Predictions of a model fitted to DFT for materials that may not exist

Compound  Symmetry  Case  Theory  Remark  Result
LiCu2TaS4  P-42m  sulfur interstitial (S_i)  ML-hybrid DFT (HSE06)  further charges may be stable  E(1+/0) - E_VBM 0.10 eV
InGaP (In fraction 0.3125)/MgS heterojunction, strained to ZnSe0.9375Te0.0625 (001)  -  -  ML-HSE06 + spin-orbit coupling  this method failed a lab check  conduction-band offset (MgS minus In0.3125Ga0.6875P) 0.38 eV
GaN covered by Ge0.8La0.2O1.38N0.35  -  -  ML-r²SCAN with hybrid band edges  a learned potential made the glass; this method failed a lab check  electron injection barrier 1.03 eV
ZnSnP2  I-42d  aluminum substitutional on tin (Al_Sn)  ML-r²SCAN with HSE06 band edges  further charges may be stable  acceptor ionization energy (0/1−) 0.02 eV
Rh4F3  I4/mmm  -  ML-DFT (LDA)  -  predicted band-gap energy 0.00 eV
Cu2ScGaS4  I-4  -  ML-r²SCAN+rVV10  -  electron effective mass 1.06 mₑ
VLi4  C2/c  neutral lithium vacancy (Vac_Li), Li-rich regime  ML-r²SCAN+rVV10  -  ΔEf 0.66 eV
Sc3Fe2Ga  P4/mmm  -  ML-DFT (r2SCAN)  -  plasma frequency 4.24 eV
Ni2Au5  C2/m  -  ML-DFT-PBEsol  -  resistivity ρ at 300 K 9.3 micro-ohm cm
HgMgS (Hg fraction 0.3125)/InGaAs (In fraction 0.1875) heterojunction, strained to GaAs (110)  -  -  ML-HSE06 + spin-orbit coupling  this method failed a lab check  conduction-band offset (In0.1875Ga0.8125As minus Hg0.3125Mg0.6875S) 0.14 eV
monolayer TiS3 contacted by In(101)  -  -  ML-r²SCAN+rVV10  -  energy per unit area to separate the interface into unrelaxed slabs 0.51 J/m2
Tl4CdPdS4  I-4  -  ML-hybrid DFT (HSE06)  -  predicted band-gap energy 0.93 eV
ordered CuIn0.5Ga0.5S2  I-4  evaluated at temperature T = 300 K  ML-r²SCAN+rVV10  -  monoisotopic lattice thermal conductivity 8.1 W/(m·K)
melt-quenched amorphous Lu-B-O-N (cation ratio Lu:B = 55:45, N/(N+O) = 0.47)  -  -  ML-r²SCAN+rVV10  a learned potential made the glass  modulus of elasticity in tension 105 GPa
AgZn2GaS4  I-42m  -  ML-DFT (r2SCAN)  -  r2SCAN-BTE orientationally averaged lattice thermal conductivity at 300 K in the isotopically pure limit 4.8 W/(m·K)
AlIr6  Imma  -  ML-DFT (r2SCAN)  -  heat of formation -0.21 eV/atom